Machine-learning estimates, not calculations

- Co2FeAl (100) on top of AgBr (100): estimated r2SCAN+rVV10 (remark: this method failed a lab check: work of separation) work of separation 1.5 J/m²
- ZrTe (10-11) on top of PdSi (011): estimated r2SCAN+rVV10 work of separation 2.4 J/m²
- NbGa3 (101) on top of Mo5Si3 (100): estimated r2SCAN+rVV10 work of separation 4 J/m²
- C2/m ZnV2O6(001) on R-3m Sr3V2O8(0001): estimated r2SCAN+rVV10 work of separation 0.8 J/m²
- TaN (10-10) [P-6m2] on top of LiZn (110): estimated r2SCAN+rVV10 work of separation 1.9 J/m²
- Li (110) on top of ZrSi2 (021): estimated r2SCAN+rVV10 work of separation 2 J/m²
- Pd3S (001) on top of ScGe (111): estimated r2SCAN+rVV10 work of separation 2.6 J/m²
- SrPd2 (111) on top of GaF3 (0001): estimated r2SCAN+rVV10 (remark: this method failed a lab check: work of separation) work of separation 1.7 J/m²
- Ca2Si (011) on top of ScNiSb (110): estimated r2SCAN+rVV10 work of separation 1.5 J/m²
- Ti3AlN (111) on top of ZrSe2 (0001): estimated r2SCAN+rVV10 (remark: this method failed a lab check: work of separation) work of separation 1.7 J/m²
- cubic CdS (110) on top of PtP2 (110): estimated r2SCAN+rVV10 work of separation 1.3 J/m²
- Pm-3m LaCd(100) on P42/mnm IrO2(110): estimated r2SCAN+rVV10 work of separation 4.9 J/m²
- Ti5Se4 (100) on top of BaHI (001): estimated r2SCAN+rVV10 (remark: this method failed a lab check: work of separation) work of separation 0.2 J/m²
- Pt3Si (10-1) on top of NbAu2 (11-20): estimated r2SCAN+rVV10 work of separation 3.4 J/m²
- trigonal SiO2 (10-10) on top of K2Se (110): estimated r2SCAN+rVV10 work of separation 1.4 J/m²
- CrB4 (101) on top of AlGaAs2 (001) [zincblende (100)]: estimated r2SCAN+rVV10 (remark: this method failed a lab check: work of separation) work of separation 1.7 J/m²
- Mg4Nb2O9 (0001) on top of Sb2Te3 (0001): estimated r2SCAN+rVV10 work of separation 0.5 J/m²
- HgCdO2 (010) on top of YCuS2 (100): estimated r2SCAN+rVV10 work of separation 1.3 J/m²
- YbIn (110) on top of Al6Ge5 (10-11): estimated r2SCAN+rVV10 (remark: this method failed a lab check: work of separation) work of separation 1.9 J/m²
- BaWO4 (001) on top of FeP2 (101): estimated r2SCAN+rVV10 work of separation 0.8 J/m²
- P42/mnm ZnF2(100) on P63/mmc Zr2N2S(0001): estimated r2SCAN+rVV10 work of separation 1.3 J/m²
- film of Ag (001) on ZrSi (111) (FeB structure): estimated r2SCAN+rVV10 (remark: this method has passed no lab check, and failed one on pairs that react) work of separation 2.2 J/m²
- TiO (201) on top of Pd3Sn (110): estimated r2SCAN+rVV10 work of separation 3 J/m²
- Zr5Ge3 (10-10) on top of VFeSb (110): estimated r2SCAN+rVV10 (remark: this method failed a lab check: work of separation) work of separation 3.5 J/m²